Output of a DFT surrogate for possibly hypothetical materials:

| crystal | symmetry | system | method | remark | result |
|---|---|---|---|---|---|
| Nb₅Te₄(110)/aluminum phosphide (110) Schottky contact | - | - | ML-r²SCAN+rVV10 with HSE06 band edges | this method failed a lab check | n-type Schottky barrier height 0.70 eV |
| Ag2CdGeSe4 | I-4 | (100) surface | an ML model of the study of adsorption in HSE06 (starting from r²SCAN+rVV10's structures) | - | HSE06 adsorption energy of O 1.74 eV |
| Rh3Se8 on 6H-SiC(000-1) | - | - | ML-r²SCAN | - | interface energy E_int 1.40 J/m² |
| 1L tungsten diselenide/Ti₃C₂Cl₂ | - | - | ML-r²SCAN+rVV10 with HSE06 band edges | this method failed a lab check | n-type Schottky barrier height 1.14 eV |